A fitted model's guesses for known or invented materials (not simulated directly)

Calculations on triclinic Cu2SiSn4O10 [P-1, triclinic] with ML-r2SCAN+rVV10 yield a hole effective mass mh* of 3.6 mₑ.

With ML-DFT-r2SCAN, we obtain for triclinic Rb3KH16Br8N4 [P-1, triclinic] a hole effective mass mh* of 7.5 mₑ.

With ML-r2SCAN+U+rVV10, we obtain for monoclinic NiCuSrF6 [C2, monoclinic] a hole effective mass mh* of 25.1 mₑ.

With ML-r2SCAN+rVV10, we obtain for rhombohedral HfKAsSe [R3m, rhombohedral] a hole effective mass mh* of 0.45 mₑ.

Calculations on triclinic C10H10Ag6N2O2U [P-1, triclinic] with ML-r2SCAN+rVV10 yield a hole effective mass mh* of 3.15 mₑ.

Calculations on triclinic PdMgFr2Se5S5 [P-1, triclinic] with ML-r2SCAN+rVV10 yield a hole effective mass mh* of 2.66 mₑ.

With ML-DFT-r2SCAN, we obtain for trigonal PtSrTeO6 [P-31c, trigonal] a hole effective mass mh* of 5.2 mₑ.

With ML-r2SCAN+rVV10, we obtain for triclinic Ag7U4NaO16 [P-1, triclinic] a hole effective mass mh* of 4.3 mₑ.

Calculations on monoclinic NaHBrF [Cm, monoclinic] with ML-r2SCAN+rVV10 yield a hole effective mass mh* of 2.25 mₑ.

Calculations on trigonal Sn2Ca2NaKTeF18 [P312, trigonal] with ML-DFT-r2SCAN yield a hole effective mass mh* of 20.5 mₑ.

With ML-r2SCAN+U, we obtain for monoclinic Mo2NiO6 [C2/m, monoclinic] a hole effective mass mh* of 3.5 mₑ.

Calculations on orthorhombic AlAsS [Pca21, orthorhombic] with ML-DFT-r2SCAN yield a hole effective mass mh* of 0.72 mₑ.